Rough figures, taken from calculations and perturbed at random

formula & space group & system & method & remark & result \\
\hline
4H-SiC & P6$_3$mc & N–N complex (N$_{\mathrm{i}}$–N$_{\mathrm{i}}$) & approximate HSE06 hybrid DFT & the host may rearrange around N_i–N_i(+2); N_i can rearrange into a lower defect & binding energy (positive if they attract) (N_i(+1) + N_i(+1) → N_i–N_i(+2)) 3.85 eV \\
wurtzite AlN & P6$_3$mc & Ca–Sc complex (Ca$_{\mathrm{Al}}$–Sc$_{\mathrm{Al}}$) & approximate HSE06 hybrid DFT & - & binding energy (positive if they attract) (between neutral defects) -0.32 eV \\
monoclinic Ga$_2$O$_3$ & - & Ge–O complex (Ge$_{\mathrm{Ga}}$–O$_{\mathrm{i}}$) & approximate HSE06 hybrid DFT & - & binding energy (positive if they attract) (Ge_Ga(+1) + O_i(-2) → Ge_Ga–O_i(-1)) 1.46 eV \\
CaF$_2$ & Fm$\bar{3}$m & vacancy–H complex (V$_{\mathrm{F}}$–H$_{\mathrm{i}}$) & approximate HSE06 hybrid DFT & the atom fills the vacancy & transition level below conduction band (+2/0) 4.37 eV \\
bixbyite In$_2$O$_3$ & - & vacancy on the O sublattice (V$_{\mathrm{O}}$) & approximate HSE06 hybrid DFT & - & transition level above valence band (+2/+1) 2.6 eV \\
zinc-blende GaAs & - & Si–vacancy complex (Si$_{\mathrm{Ga}}$–V$_{\mathrm{Ga}}$) & approximate HSE06 hybrid DFT & v_Ga can rearrange into a lower defect & binding energy (positive if they attract) (Si_Ga(+1) + v_Ga(-1) → Si_Ga–v_Ga(0)) 0.34 eV \\
m-HfO$_2$ & - & W–H complex (W$_{\mathrm{Hf}}$–H$_{\mathrm{i}}$) & approximate HSE06 hybrid DFT & some electrons of W_Hf–H_i(-2) may be the host's own & transition level above valence band (-1/-2) 4.6 eV \\
monoclinic ZrO$_2$ & P2$_1$/c & Mg–Ti complex (Mg$_{\mathrm{Zr}}$–Ti$_{\mathrm{Zr}}$) & approximate HSE06 hybrid DFT & - & binding energy (positive if they attract) (Mg_Zr(-2) + Ti_Zr(-1) → Mg_Zr–Ti_Zr(-3)) -0.38 eV \\
alpha-Al2O3 & R-3c & vacancy of Al next to a vacancy of O & approximate HSE06 hybrid DFT & v_Al–v_O(+3) can rearrange into a lower defect; the host may rearrange around v_Al–v_O(+3); the host may rearrange around v_Al–v_O(+2) & transition level above valence band (+3/+2) 0.57 eV \\
diamond cubic Si & Fd$\bar{3}$m & substitutional Au complexed with vanadium in an interstitial position & approximate HSE06 hybrid DFT & - & transition level above valence band (+1/0) 0.31 eV \\
HfZrO$_4$ & Pc & N–Sr complex (N$_{\mathrm{O}}$–Sr$_{\mathrm{Hf}}$), an ordered alloy & approximate HSE06 hybrid DFT & - & binding energy (positive if they attract) (N_O(-1) + Sr_Hf(-2) → N_O–Sr_Hf(-3)) -0.9 eV \\
garnet Y$_3$Al$_5$O$_{12}$ & - & S interstitial migration, charge state +2 & approximate HSE06 hybrid DFT & - & migration barrier (in all three dimensions) 1.17 eV \\
zinc-blende ZnS & - & Br interstitial migration, charge state +1 & approximate HSE06 hybrid DFT & - & migration barrier (in all three dimensions) 0.65 eV \\
diamond-cubic Ge & - & Bi–Si complex (Bi$_{\mathrm{Ge}}$–Si$_{\mathrm{Ge}}$) & approximate HSE06 hybrid DFT & - & binding energy (positive if they attract) (Bi_Ge(+1) + Si_Ge(0) → Bi_Ge–Si_Ge(+1)) 0.23 eV \\